These calculated values have been blurred a little, so none is exact

{"formula": "hafnium zirconate", "sg": "Pc", "case": "Al(Zr)–Al(Zr) pair, alloy in an ordered configuration", "xc": "approximate HSE", "remark": "the host may rearrange around Al_Zr–Al_Zr(0)", "transition level above valence band (0/-2) [eV]": 1.64}